Output of a DFT surrogate for real and hypothetical materials

triclinic Pb2Cu2AlF12 in P-1 | ML-r2SCAN (remark: without LO-TO splitting) | top zone-centre optical mode 598 cm-1